Surrogate-model predictions

At the estimated r²SCAN+rVV10 level, YGe(001) grown on SrTl(110) shows an ideal work of separation (W_sep) of 1.2 J m⁻².
According to estimated r²SCAN+rVV10, ZrH2(101) grown on PtGe2(110) has an ideal work of separation (W_sep) of 1.8 J m⁻².
At the estimated r²SCAN+rVV10 level, Sc2C(0001) grown on LuNbO4(010) (remark: this method failed a lab check: work of separation) shows an ideal work of separation (W_sep) of 1.8 J m⁻².
At the estimated r²SCAN+rVV10 level, ZrSiSe(001) grown on MgTa2O6(101) (remark: this method failed a lab check: work of separation) shows an ideal work of separation (W_sep) of 0.3 J m⁻².
At the estimated r²SCAN+rVV10 level, Ru(0001) grown on SrHBr(001) (remark: this method failed a lab check: work of separation) shows an ideal work of separation (W_sep) of 0.6 J m⁻².
According to estimated r²SCAN+rVV10, FeCo(110) grown on PtCoO2(11-20) has an ideal work of separation (W_sep) of 3.1 J m⁻².
At the estimated r²SCAN+rVV10 level, MgAu(100) grown on YCu5(10-10) shows an ideal work of separation (W_sep) of 2.8 J m⁻².
At the estimated r²SCAN+rVV10 level, TaB2(10-11) grown on TaN(10-10) [P-62m] shows an ideal work of separation (W_sep) of 3.2 J m⁻².
According to estimated r²SCAN+rVV10, TiAl(001) grown on IrP3(100) (remark: this method failed a lab check: work of separation) has an ideal work of separation (W_sep) of 4.9 J m⁻².
At the estimated r²SCAN+rVV10 level, Ir(001) in contact with NaTaO3(120) (remark: this method failed a lab check: a work of adhesion's change between two substrates) shows a separation work of 1.3 J m⁻².
At the estimated r²SCAN+rVV10 level, ZrRh3(111) grown on AcH2(111) shows an ideal work of separation (W_sep) of 2.6 J m⁻².
At the estimated r²SCAN+rVV10 level, Ta(100) grown on TiRu(100) shows an ideal work of separation (W_sep) of 4.8 J m⁻².
At the estimated r²SCAN+rVV10 level, Ca2Ta2O7(100) grown on CaO(100) shows an ideal work of separation (W_sep) of 0.7 J m⁻².
According to estimated r²SCAN+rVV10, TiRu(110) grown on BaMg2Sb2(10-11) (remark: this method failed a lab check: work of separation) has an ideal work of separation (W_sep) of 1.6 J m⁻².
According to estimated r²SCAN+rVV10, CoPt(001) grown on CdO(100) (remark: this method failed a lab check: work of separation) has an ideal work of separation (W_sep) of 1.7 J m⁻².
According to estimated r²SCAN+rVV10, W2B(211) grown on HfSi2(001) has an ideal work of separation (W_sep) of 4.2 J m⁻².
According to estimated r²SCAN+rVV10, Mo5Si3(101) grown on Er(0001) has an ideal work of separation (W_sep) of 3.5 J m⁻².
At the estimated r²SCAN+rVV10 level, Co2MnGa(110) grown on ThNiSn(110) (remark: this method failed a lab check: work of separation) shows an ideal work of separation (W_sep) of 2.9 J m⁻².
According to estimated r²SCAN+rVV10, NbO(100) grown on TaMoN(001) has an ideal work of separation (W_sep) of 4.1 J m⁻².
According to estimated r²SCAN+rVV10, SrTe(100) grown on TlI(001) has an ideal work of separation (W_sep) of 0.4 J m⁻².
According to estimated r²SCAN+rVV10, Sr2NI(10-14) grown on hexagonal CdS(11-20) has an ideal work of separation (W_sep) of 0.6 J m⁻².
At the estimated r²SCAN+rVV10 level, I41/amd Sn(100) on I-42d ZnGeAs2(101) (remark: this method failed a lab check: work of separation) shows an ideal work of separation (W_sep) of 0.6 J m⁻².
At the estimated r²SCAN+rVV10 level, Ba4Ta2O9(10-12) grown on InGaSb2(001) [zincblende (100)] shows an ideal work of separation (W_sep) of 0.8 J m⁻².
At the estimated r²SCAN+rVV10 level, Sr2Si(001) grown on KBrO3(11-20) shows an ideal work of separation (W_sep) of 1.1 J m⁻².